These calculated values have been blurred a little, so none is exact

| formula | space group | case | functional | remark | result |
|---|---|---|---|---|---|
| 4H-SiC | - | nearest-neighbor pair of a V_Si vacancy and a boron atom occupying a silicon site | approximate HSE06 | B_Si–v_Si can rearrange into a lower defect | location of ε(-2/-3) above the valence band edge 2.62 eV |
| aluminium | - | vacancy-mediated vanadium diffusion on the aluminum sublattice | approximate DFT (r2SCAN) | - | migration barrier (in all three dimensions) 1.82 eV |
| bulk 2H-WSe2 | - | Zn_int(0) | approximate HSE06 | - | rate-limiting migration barrier (within the (0 0 1) plane) 1.54 eV |
| baddeleyite (ZrO2) | - | substitutional Nb on the Zr sublattice next to an O vacancy | approximate HSE06 | - | transition level above valence band (+3/+2) 3.42 eV |
| cubic In2O3 | - | complex of a Si_In substitution and a F atom at an interstitial site | approximate HSE06 | Si_In–F_i(0) is lower with its parts further apart; Si_In–F_i can rearrange into a lower defect; F_i can rearrange into a lower defect | binding energy for Si_In(+1) + F_i(-1) → Si_In–F_i(0) 0.64 eV |
| wurtzite BeO | P63mc | Be vacancy | approximate HSE06 | - | CBM-referenced depth of ε(-1/-2) 7.28 eV |
| HfZrO4 | Pc | vacancy of Zr next to interstitial H, an ordered alloy | approximate HSE06 | v_Zr can rearrange into a lower defect | binding energy of the pair in charge state -3 2.14 eV |
| zinc-blende ZnTe | - | H interstitial beside the Te vacancy | approximate HSE06 | the host may rearrange around v_Te–H_i(-1); v_Te–H_i can rearrange into a lower defect; v_Te can rearrange into a lower defect | binding energy of the -1 complex 1.03 eV |
| α-Al2O3 | - | nearest-neighbour configuration of a single Ca atom replacing Al and the Hf-on-Al substitution | approximate HSE06 | - | binding energy (positive if they attract) (Ca_Al(0) + Hf_Al(+1) → Ca_Al–Hf_Al(+1)) 0.17 eV |
| wurtzite GaN | - | 1NN complex of the Mg_Ga substitutional defect with a vacant Ga site | approximate HSE06 | the host may rearrange around Mg_Ga–v_Ga(+1); Mg_Ga–v_Ga can rearrange into a lower defect | energy gain upon Mg_Ga(0) + v_Ga(+1) → Mg_Ga–v_Ga(+1) 1.74 eV |
| β-Ga2O3 | - | one C atom in place of a host O atom and Mg at a site normally held by Ga side by side | approximate HSE06 | the host may rearrange around C_O–Mg_Ga(+1); the host may rearrange around C_O(+2) | binding energy (attraction positive) for C_O(+2) + Mg_Ga(-1) → C_O–Mg_Ga(+1) 0.8 eV |
| HfO2 | Pca21 | O vacancy paired with Sc at a site normally held by Hf at nearest-neighbour distance | approximate HSE06 | - | transition level above valence band (-1/-3) 5.5 eV |
| zinc-blende GaAs | - | beryllium in place of one gallium atom paired with a V_As vacancy | approximate HSE06 | v_As can rearrange into a lower defect | neutral-state association energy 1.69 eV |
| zircon, ZrSiO4 | - | N_O substitutional defect paired with the N_O substitutional defect at nearest-neighbour distance | approximate HSE06 | N_O–N_O(+4) may not be converged; the host may rearrange around N_O–N_O(+3); the host may rearrange around N_O–N_O(+4) | location of ε(+4/+3) above the valence band edge 0.63 eV |
| zinc-blende InP | - | 1NN complex of the O-on-P substitution with Si on the In sublattice | approximate HSE06 | - | binding energy in the neutral charge state 1.52 eV |
| bixbyite Sc2O3 | - | Mg_Sc-V_O pair | approximate HSE06 | - | +1/0 level, VBM-referenced 4.03 eV |
| rock-salt TiN | - | C(N) diffusing via V(N) | approximate r2SCAN | - | activation energy for migration (in all three dimensions) 4.69 eV |
| beta-Si3N4 | P63/m | nearest-neighbor pair of a V_N vacancy and substitutional Mg on the Si sublattice | approximate HSE06 | - | binding energy (Fermi level at mid-gap) 3.37 eV |
| diamond-cubic Ge | Fd-3m | one F atom in an interstitial position with an interstitial H atom as its nearest neighbour | approximate HSE06 | - | binding energy (positive if they attract) (between neutral defects) 1.62 eV |
| cubic Y2O3 | - | Y vacancy | approximate HSE06 | the host may rearrange around v_Y(+2); the host may rearrange around v_Y(+1); a lower state of v_Y(+2) may be missing | transition level above valence band (+2/+1) 0.41 eV |
| hexagonal La2O3 | - | aluminum substituting for lanthanum | approximate HSE06 | - | +1/0 charge-state transition energy above the VBM 0.55 eV |
| diamond cubic Si | - | Au_Si-Ga_Si complex | approximate HSE06 | at or just beyond a band edge in HSE06 | position of the +2/+1 level above the VBM -0.36 eV |
| quartz (SiO2) | P3221 | single Mg atom replacing Si adjacent to one S atom in place of a host O atom | approximate HSE06 | - | thermodynamic charge transition level (+2/0) from the valence band 2.88 eV |
| InGaAs2 | - | S on the As site paired with a As vacancy carrying total charge +2, ordered zinc-blende | approximate r2SCAN | The search reached its limit of time before it had tried every likely hop, so a lower path is likelier than usual; The guest and the vacancy have formal charges of one sign, so they may repel, and be kept together only by the definition | migration barrier (along [0 1 0]) 2.13 eV |
| cubic BN | - | V_B vacancy beside an O atom occupying a N site | approximate HSE06 | - | transition level above valence band (0/-1) 2.13 eV |
| 2H-AlN | - | nearest-neighbour configuration of the Hf_Al substitutional defect and the Be_Al substitutional defect | approximate HSE06 | - | ε(0/-1) above the valence band maximum 5.48 eV |
| quartz-type GeO2 | - | N_O-Y_Ge complex | approximate HSE06 | N_O–Y_Ge can rearrange into a lower defect; the host may rearrange around N_O–Y_Ge(+2); the host may rearrange around N_O(+2); Y_Ge can rearrange into a lower defect | binding energy associated with N_O(+2) + Y_Ge(0) → N_O–Y_Ge(+2) 3.73 eV |